Estimates for ideal, clean interfaces

- orthorhombic LaFeO3(100) with a mullite-type Bi2Al4O9(100) overlayer: surrogate r²SCAN+rVV10 work of separation 0.85 J/m²